Estimates for ideal, clean interfaces

[surrogate r2SCAN+rVV10] CrB-type TaB (010) on skutterudite IrSb3 (110) (remark: this method failed a lab check: work of separation): work per unit area to separate the interface into two free surfaces = 3.83 J/m2
[surrogate r2SCAN+rVV10] hexagonal TiSe (10-10) on wurtz-stannite Cu2CdSiSe4 (110) (remark: this method failed a lab check: work of separation): work per unit area to separate the interface into two free surfaces = 0.31 J/m2
[surrogate r2SCAN+rVV10] cubic Ca (110) on tetragonal InGaP2 (112) [zincblende (110)] (remark: this method failed a lab check: work of separation): work per unit area to separate the interface into two free surfaces = 2.26 J/m2
[surrogate r2SCAN+rVV10] AlB2-type YSi2 (10-11) on cubic MgS (100) (remark: this method failed a lab check: work of separation): work per unit area to separate the interface into two free surfaces = 0.41 J/m2
[surrogate r2SCAN+rVV10] marcasite-type NiSb2 (010) on orthorhombic YGe3 (001): work per unit area to separate the interface into two free surfaces = 1.3 J/m2
[surrogate r2SCAN+rVV10] hexagonal NbN (10-10) on orthorhombic BiInO3 (010) (remark: this method failed a lab check: work of separation): work per unit area to separate the interface into two free surfaces = 1.29 J/m2
[surrogate r2SCAN+rVV10] cubic LaNi2 (110) on cubic Nb3Pt (110): work per unit area to separate the interface into two free surfaces = 4.24 J/m2
[surrogate r2SCAN+rVV10] orthorhombic AuSn4 (110) on α-Ti2Se (110): work per unit area to separate the interface into two free surfaces = 2.37 J/m2